ML estimates for materials that may not exist (not calculations):

ML-DFT (r2SCAN) gives B2Pd2Pt32Rh3Ti6 in #164 an intrinsic resistivity at 300 K of 40 micro-ohm cm. ML-DFT (r2SCAN) predicts that CrMo2Rh9 in #123 has an intrinsic resistivity at 300 K of 17 micro-ohm cm. ML-DFT (r2SCAN) gives In2NiPSn2 in #124 an intrinsic resistivity at 300 K of 29 micro-ohm cm. ML-DFT (r2SCAN) gives BHfRu in #62 an intrinsic resistivity at 300 K of 69 micro-ohm cm. ML-DFT (r2SCAN) predicts that B5Mg4N2TiY2 in #25 has an intrinsic resistivity at 300 K of 20 micro-ohm cm. ML-DFT (r2SCAN) gives C3NY4 in #221 an intrinsic resistivity at 300 K of 45 micro-ohm cm. ML-DFT (r2SCAN) gives Sc2RhSi2 in P-1 an intrinsic resistivity at 300 K of 72 micro-ohm cm. ML-DFT (r2SCAN) gives C9CsGeNiTi in #62 an intrinsic resistivity at 300 K of 19 micro-ohm cm. ML-DFT (PBEsol) predicts that As3InO in #107 has an intrinsic resistivity at 300 K of 35 micro-ohm cm. ML-PBEsol with spin–orbit coupling gives IrLaSi in #198 an intrinsic resistivity at 300 K of 76 micro-ohm cm. ML-PBEsol with spin–orbit coupling gives As in #64 an intrinsic resistivity at 300 K of 48 micro-ohm cm. ML-DFT (r2SCAN) gives Li7O2 in P21/m an intrinsic resistivity at 300 K of 14 micro-ohm cm. ML-DFT (r2SCAN) gives CTi in #225 an intrinsic resistivity at 300 K of 12 micro-ohm cm. ML-PBEsol with spin–orbit coupling predicts that Y6MgFe2 in P-6 has an intrinsic resistivity at 300 K of 194 micro-ohm cm. ML-DFT (PBEsol) predicts that GdGe2Mn2 in #139 has an intrinsic resistivity at 300 K of 74 micro-ohm cm. ML-DFT (r2SCAN) gives CaIrVYZn in #123 an intrinsic resistivity at 300 K of 53 micro-ohm cm. ML-DFT (r2SCAN) gives Ca5Ga9 in #63 an intrinsic resistivity at 300 K of 45 micro-ohm cm. ML-DFT (r2SCAN) gives Hf5SbMoRu8 in P-4m2 an intrinsic resistivity at 300 K of 42 micro-ohm cm. ML-DFT (r2SCAN) gives Ga3Pt4Sr2 in #64 an intrinsic resistivity at 300 K of 57 micro-ohm cm. ML-DFT (r2SCAN) predicts that In2Mn6O3Ta5Ti in #83 has an intrinsic resistivity at 300 K of 90 micro-ohm cm. ML-DFT (r2SCAN) gives Cd2PtSc3 in #58 an intrinsic resistivity at 300 K of 46 micro-ohm cm. ML-DFT (r2SCAN) gives Ag4Ba6RhScSn in #225 an intrinsic resistivity at 300 K of 98 micro-ohm cm. ML-DFT (r2SCAN) gives ThRhSi3 in I4mm an intrinsic resistivity at 300 K of 31 micro-ohm cm. ML-DFT (r2SCAN) gives InSc4Se2 in #63 an intrinsic resistivity at 300 K of 93 micro-ohm cm. ML-DFT (r2SCAN) predicts that Cu11Ge4Ho3Mn in #12 has an intrinsic resistivity at 300 K of 40 micro-ohm cm. ML-PBEsol with spin–orbit coupling predicts that Ge3LaMo in #107 has an intrinsic resistivity at 300 K of 40 micro-ohm cm. ML-DFT (r2SCAN) gives Cr4CuHf2Ir2Ni5 in #99 an intrinsic resistivity at 300 K of 49 micro-ohm cm. ML-DFT (r2SCAN) gives Rh6Sb4Sr in #187 an intrinsic resistivity at 300 K of 44 micro-ohm cm. ML-DFT (r2SCAN) predicts that AuPdScY in #216 has an intrinsic resistivity at 300 K of 21 micro-ohm cm. ML-DFT (r2SCAN) predicts that Sr2Rh6P5 in I4/mmm has an intrinsic resistivity at 300 K of 33 micro-ohm cm. ML-DFT (PBEsol) gives Ba3CrN14Sr2 in #129 an intrinsic resistivity at 300 K of 73 micro-ohm cm. ML-DFT (PBEsol) gives AlCa3GaGe2 in #44 an intrinsic resistivity at 300 K of 54 micro-ohm cm.